Surrogate-model predictions

Q: What does surrogate r²SCAN+rVV10 give for rhombohedral RbIO3(11-20) on top of monoclinic LaTaO4(100)?
A: The work of separation is 0.8 J/m².

Task: estimate the surrogate r²SCAN+rVV10 result for hexagonal NiSb(10-11) on top of cubic TiRu(100).
Answer: work of separation 4 J/m²

Q: What does surrogate r²SCAN+rVV10 give for cubic Pd16S7(110) on top of tetragonal InGaSb2(112) [zincblende (110)] (remark: this method failed a lab check: work of separation)?
A: The work of separation is 1.9 J/m².

Q: What does surrogate r²SCAN+rVV10 give for Fm-3m ThSe(100) on P63mc CdS(10-10) (remark: this method failed a lab check: work of separation)?
A: The work of separation is 0.8 J/m².